Provenance: each value below was estimated by a machine-learned model emulating the named method, and none was calculated or measured. Some random noise has been added.

We report the ML-predicted r2SCAN dopant segregation energy for one Mo atom in an interstitial position at the junction of amorphous Y0.8Al0.2O1.5 and Si(001) (remark: an idealized interface; a learned potential made the glass) as 0.4 eV.
Applied to the Cl interstitial placed at the Re-on-Si(001) interface (remark: an idealized interface), ML-predicted r2SCAN gives the best-site segregation energy (interface minus semiconductor interior) as -3.3 eV.
Q: What is the ML-predicted r2SCAN segregation energy (best interface site versus semiconductor bulk, negative values favour pile-up) for an interface between ReSi and Si(111) containing an interstitial F atom (remark: an idealized interface)? A: -1.7 eV.
For the Mg-on-Si substitution at the interface of Re (hcp) on Si(001) (remark: an idealized interface), the ML-predicted r2SCAN bulk-to-interface transfer energy (dopant energy at the best interface site minus that in the semiconductor) is about -3.66 eV.
As for the S interstitial located at the Ge(110)/NbSi2 boundary (remark: an idealized interface), the interfacial segregation energy (energy at the preferred interface site, taking the semiconductor interior as zero) with ML-predicted r2SCAN comes out at about -3.41 eV.
The interface segregation energy for one Al atom in place of a host Si atom at the plane of contact between LaSn3 (relaxed from COD 5910073) and Si(110) (remark: an idealized interface), according to ML-predicted r2SCAN, is about -1.4 eV.
In the ML-predicted r2SCAN description of one N atom in an interstitial position located at the Si(001)/amorphous Zr0.9Y0.1O1.95 boundary (remark: an idealized interface; a learned potential made the glass), the dopant segregation energy (best interface site relative to the semiconductor interior, negative if the interface is preferred) is -1.83 eV.
Here the dopant segregation energy (positive if the dopant prefers the semiconductor interior to every interface site) for an interface between IrO2 and Si(110) containing substitutional Zn (remark: an idealized interface) is given by ML-predicted r2SCAN as about -1.2 eV.
According to ML-predicted r2SCAN, the dopant segregation energy for the Sc interstitial located at the Si(111)/Er (hcp) boundary (remark: an idealized interface) equals about -0.51 eV.
ML-predicted r2SCAN predicts the interfacial segregation energy for the W interstitial at the Si(111) face beneath a layer of BaGe (remark: an idealized interface) to be about -0.5 eV.
In the ML-predicted r2SCAN description of a single N atom replacing Si where Pt2Ge meets Si(001) (remark: an idealized interface), the best-site segregation energy is -2.0 eV.
ML-predicted r2SCAN puts the energy of segregation (dopant at the optimal interface site minus dopant in the semiconductor) for interstitial Ni located at the Ge(001)/Hf5Si3 boundary (remark: an idealized interface) at -1.8 eV.
Here the energy of segregation (dopant at the optimal interface site minus dopant in the semiconductor) for an interstitial Au atom at the interface between HfNi2Si2 (relaxed from COD 1539240) and Si(001) (remark: an idealized interface) is given by ML-predicted r2SCAN as -2.4 eV.
Going by ML-predicted r2SCAN, the dopant segregation energy (best interface site relative to the semiconductor interior, negative if the interface is preferred) for Pt at an interstitial site in the interfacial region of V (bcc)/Ge(001) (remark: an idealized interface) should be -3.3 eV.
